Machine-learning estimates, not calculations

| compound | functional | work of interfacial separation [J m-2] |
|---|---|---|
| Im-3m Fe(100) on Pm-3m YZn(100) | ML-predicted r2SCAN+rVV10 | 3.22 |